Learned estimates of DFT results for possibly hypothetical materials

ML-r2SCAN meta-GGA predicts that Cs2Te2O7 (space group C2/m) has a hole effective mass of 5 m₀.

an ML model of a learned potential predicts that a-As38Te34Se28 has a ρ of 4.9 g/cm^3.

ML-r²SCAN+rVV10 gives LiCdBSe3 (space group Cc, monoclinic) a conduction-band effective mass of 0.6 m₀.

ML-r2SCAN meta-GGA predicts that an isolated Ba impurity in Zr (space group P63/mmc, hexagonal) has an enthalpy of dissolution of the solute from its elemental form of 2.4 eV.

ML-r2SCAN meta-GGA gives OsIrSiP7 (space group Pc, monoclinic) an electronic part of the relative permittivity at the r²SCAN level of 15.

ML-r²SCAN+rVV10 with HSE06 band edges gives Fm-3m InTe(100) on R-3c MgCO3(10-14) (remark: this method failed a lab check) an n-SBH of 2.9 eV.

ML-r²SCAN+rVV10 predicts that a-Al2O3-Ta2O5-SiO2-TiO2 (molar ratio 32.6:22.5:24.8:20.2) (remark: a learned potential made the glass) has a Young's modulus E of 105 GPa.

an ML model of the study of adsorption in HSE06 (starting from r²SCAN+rVV10's structures) gives the (111) surface of Hf2Zr2Cu12OsRu (space group Fm-3m, cubic) a CO adsorption energy (HSE06) of -2.3 eV.

ML-r²SCAN+rVV10 predicts that amorphous In49Te19Se32 (remark: a learned potential made the glass) has a Young's modulus E of 34 GPa.

ML-r²SCAN+rVV10 predicts that Na2Np2UTe6 (space group Imma) has a Drude plasma frequency of 0.7 eV.

ML-r²SCAN+rVV10 gives Al (110)/monolayer SnO an unrelaxed work of adhesion of 0.6 J m⁻².

ML-r2SCAN meta-GGA gives Pr2Sc3In9Ni6 (space group I4/mmm, tetragonal) a Drude plasma frequency of 2.9 eV.

ML-r²SCAN+rVV10 gives Fm-3m NaF(100) on P63/mmc Ti2InN(0001) (remark: this method failed a lab check) a work per unit area to separate the interface into two free surfaces of 0.8 J m⁻².

ML-RPBE gives the (001) surface of Rh3Pd3Zn2 (space group P4mm, tetragonal) an adsorption energy of atomic hydrogen at the GGA-RPBE level of -0.2 eV.

ML-r²SCAN+rVV10 predicts that ScMnAt2Br2 (space group P-1) has a conduction-band effective mass of 3 m₀.

ML-r2SCAN meta-GGA gives a-Al0.7Si0.3O1.06N0.39 (remark: a learned potential made the glass) a predicted electronic band gap taking tail states into account of 3.4 eV.

ML-r2SCAN meta-GGA predicts that an isolated Sc impurity in Re (space group P63/mmc, hexagonal) has an enthalpy of dissolution of the solute from its elemental form of 0.6 eV.

ML-r²SCAN+rVV10 predicts that Na2BeSe2 (space group Ibam, orthorhombic) has a conduction-band effective mass of 0.26 m₀.

ML-r²SCAN+U gives K2PbNi(CO2)6 (space group Fm-3, cubic) (remark: without LO-TO splitting) an ω_max(Γ) of 1654 cm-1.

an ML model of a dielectric-dependent hybrid with spin–orbit coupling predicts that the Sr0.5Pb0.5Hf0.25Ti0.75O3/PbSnO3 interface on K0.5Na0.5Ta0.75Nb0.25O3(001) (remark: this method failed a lab check) has a valence band step from PbSnO3 to Sr0.5Pb0.5Hf0.25Ti0.75O3 of 0.4 eV.

ML-r2SCAN meta-GGA gives the (110) surface of Bi2(AsO3)2(AsO4) (space group C2/c) (from the bulk band edges) an ionization potential of 6.9 eV.

ML-r2SCAN meta-GGA gives the (001) surface of Mn2NbGa (space group I-4m2, tetragonal) a surface energy σ of 1.9 J m⁻².

ML-r2SCAN meta-GGA gives Ni3PdPtRh3 (space group Pnma, orthorhombic) a Drude plasma frequency of 4.7 eV.

ML-r²SCAN+rVV10 predicts that a-Hf0.79Sc0.13Si0.08O0.77N0.77 (remark: a learned potential made the glass) has a Young's modulus E of 161 GPa.